Estimates, from a fitted model

# ML-estimated band gap [electron volts]; ML-estimated Young's modulus E [GPa]
NaSm6BiS11 = 1.9 81
RbSbSe1.2Te0.8 (P-1, triclinic) = 1.1 26.2
K2Ge3PdO9 = 2.5 87
Rb2HfCl6 = 5.3 20.0
Ba3H2S4 = 3.4 42.4
NaY(Se2O5)2 = 4.5 46.8
I2O7 = 3.1 58
Ba2As1.52Sb0.48S5 = 2.0 41.2